Surrogate-model predictions for materials that may not exist.

GdPd3As2 [C2/m] by ML-r2SCAN meta-GGA => resistivity times mean free path along worst axis 40.0 ×10⁻¹⁶ Ω m²